Estimates, from a fitted model

For each compound: ML-estimated modulus of elasticity [GPa]; ML-estimated Debye temperature [K]; ML-estimated bulk modulus [GPa]; ML-estimated polycrystalline shear modulus [GPa]; ML-estimated point of fusion [kelvin]
BaC₃WZr, 200 379 128 80 2390
Ti₀.₄Ta₀.₆N, 460 581 328 187 2802
Cu₂IrO₇SeSr, 90 309 80 33.5 1311
MgN₂Pb, 130 366 109 51 1364
AgPdSe, 58 181 92 21.3 1031
Hf₀.₃₄V₀.₆₆C, 450 693 258 190 2995
Ta₀.₈₈Mn₂.₁₂, 250 372 175 106 1843
BaH₂Se₂, 22 159 19.0 8.8 784
BiKOSe, 49 190 39.4 19.4 1043
PdV₈, 170 407 179 64 1823
Fm3̄m Zr₀.₀₁₄TiC₀.₁₂₆N₀.₇₇, 450 853 278 187 3040
O₇Rh₂Si₂, 230 586 161 88 1617
Si2MnC4, 280 746 178 112 1831
Si₄V₅, 290 653 181 118 2048
MnSi₀.₉Ge₀.₁, 260 630 162 104 1473
Al₃C₃Tm, 300 671 163 131 2292